{"formula": "film of a-Al₀.₈Ge₀.₂O₁.₃₇N₀.₁₅ on AlGaAs₂", "xc": "ML-r²SCAN with hybrid band edges", "remark": "a learned potential made the glass; this method failed a lab check", "electron barrier height [eV]": 0.81}
{"formula": "film of Sr(001) on LaAlO₃(11−20)", "xc": "ML-r²SCAN+rVV10", "remark": "this method failed a lab check", "separation work [J m-2]": 0.97}